Predictions of a model fitted to DFT for known or invented materials:

interface of ZnxCd1−xSe (x = 0.25) with In0.5625Al0.4375As0.5Sb0.5 (substrate: InAs(001)) by ML-HSE06 with spin–orbit coupling (remark: this method failed a lab check) -> electron barrier from the first layer into the second 0.51 eV
ZrN (100)/monolayer PtSe2 by ML-r2SCAN+rVV10 -> unrelaxed work of separation 1.64 J/m²